Estimates, from a fitted model

Columns: ML-estimated nanoindentation hardness [GPa]; ML-estimated average volume per atom [Å³ per atom]; ML-estimated Debye temperature [kelvins]; ML-estimated energy of formation [eV/atom]; ML-estimated shear modulus [GPa]
HfNb2 (Fd-3m): 3.1 19.53 184 -0.05 28
CuP$_{2}$(H$_{4}$O$_{3}$)$_{6}$: 1.4 8.55 407 -1.3 14
Er$_{2}$Sn$_{0.44}$Zr$_{1.56}$O$_{7}$: 12 12.74 502 -3.6 90
GdNi$_{2.16}$Fe$_{0.84}$: 4.3 15.51 270 -0.28 41
NaGe6: 3.7 22.2 283 -0.02 30
CaGa$_{2}$SnS$_{6}$: 3.3 23.1 263 -1.1 19
ScRh$_{3}$B$_{0.7}$C$_{0.3}$: 9 13.40 397 -0.73 90
ScHf$_{5}$As$_{6}$: 6.6 19.26 314 -1.2 70